Estimates, from a fitted model

Columns: ML-estimated bandgap [electronvolts]; ML-estimated modulus of compression [GPa]; ML-estimated Debye characteristic temperature [K]
O2RbY 5.58 86 400
Cu0.1Co0.9TeS3 1.06 45.4 289
monoclinic As2Mn2S7 (space group C2/m) 2.04 29.6 246
Cu0.55Ga0.5Ge0.5S2 2.46 56 325
Sb2Zn 0.62 44.8 233
InCo4AuS5.4O3.6 0.81 101 330
LiO4RbW 5.34 23.0 218
Ge0.7Si0.3S2 3.46 25.1 269
CuHfRbS3 1.62 44.0 235
PtLu0.88Sb0.98Sn0.02 0.32 131 248
KAg2TeS6 2.04 23.1 184
Cs2Hg3S8Sn2 2.60 20.0 147
La4GeO4Se4 1.62 79 275
tetragonal Ba0.92Ag0.08Se3 (space group P-421m) 1.62 31.1 195
AsZn2Y0.9Ti0.1O6 4.09 115 435
BCu2F2KO3 2.97 48.3 351
Ge0.9Si0.1O2 5.14 63 415
orthorhombic DyKS4Si (space group P212121) 3.55 28.6 243
Co0.96Mg0.04SiO3 3.92 125 592
O11Rb2Ta4 3.91 120 351
H0.1K1.9Hg3Ge2O8 2.91 56 217
Nd4Pd3S9 1.29 85 281
Cd0.69Sn0.06In2.1Ag0.2Te4 0.87 27.6 161
Br6Cs2NaTb 5.36 16.5 145
O12S3WY2 3.74 53 343
Cd2GeTe4 0.96 30.3 166
Sc0.9Cr2.1GeSe2 0.50 83 324
monoclinic C3N6Pr2 (space group C2/m) 3.61 92 378
orthorhombic O5RbTiV (space group Pna21) 2.47 75 436
rhombohedral O8RbS3Y (space group R-3) 5.22 24.2 272
Ba3Sc0.6Bi0.4Te5 0.74 31.1 165
BaH3Na 3.94 26.9 328